Estimated by a model fitted to DFT

crystal & functional & work of separation [J/m^2] \\
\hline
ThGe(100) covered by CuAu(001) & ML-predicted r2SCAN+rVV10 & 2.66 \\